Surrogate-model predictions

| Crystal | Symmetry | Case | Theory | Remark | Result |
|---|---|---|---|---|---|
| cubic Y₂O₃ | Ia3̄, no. 206 | Zr–Zn complex (ZrY–ZnY) | ML-predicted HSE06 hybrid DFT | - | binding energy (positive if they attract) (Fermi level at the conduction band's bottom) 0.12 eV |
| CuAu-type In₀.₅Ga₀.₅As | - | vacancy–Ti complex (VGa–TiIn), alloy in an ordered configuration | ML-HSE06 hybrid DFT | shallow levels aren't counted | transition level above valence band (0/-1) 0.06 eV |
| m-HfO₂ | - | Cr–Mg complex (Crᵢ–Mg_Hf) | estimated HSE06 hybrid DFT | shallow levels aren't counted | transition level below conduction band (0/-1) 2.24 eV |
| CaF₂ | Fm3̄m, no. 225 | Cl–Sn complex (Clᵢ–Sn_Ca) | ML-HSE06 hybrid DFT | - | binding energy (positive if they attract) (between neutral defects) 1.81 eV |